Machine-learning estimates.

When Hf₄Co₃Ru (I4/mmm, no. 139) is calculated with ML-r2SCAN, the enthalpy of formation is -0.51 eV/atom.